Properties predicted by machine learning

ML-r2SCAN with spin–orbit coupling predicts that Tl2HfBr4F2 (C2/m) has a linear spin-splitting coefficient of the conduction band of 0.0000 eV Å.
ML-r2SCAN with spin–orbit coupling gives NaBiK2Br6 (R3, no. 146) a linear spin-splitting coefficient of the conduction band of 0.2091 eV Å.